## Y4TeSe4O (P-1)
ML-r²SCAN+rVV10 results
hole effective mass m_h*: 0.62 m_e

## HgCrS (P2_13)
ML-r2SCAN results
hole effective mass m_h*: 1.16 m_e

## Ac2Sc2BiClO8 (P4/mmm)
ML-r2SCAN results
hole effective mass m_h*: 1.78 m_e

## Tl3PdF6 (P2_1/c)
ML-r2SCAN results
hole effective mass m_h*: 2.32 m_e

## CuBiGeSe3 (Cmcm)
ML-r2SCAN results
hole effective mass m_h*: 0.60 m_e

## KCs5F6 (C2/m)
ML-r2SCAN results
hole effective mass m_h*: 3.3 m_e

## SiSb4As2Se5S6 (R-3)
ML-r²SCAN+rVV10 results
hole effective mass m_h*: 1.45 m_e

## Ba9Na2AcIO18 (P-1)
ML-r2SCAN results
hole effective mass m_h*: 5.2 m_e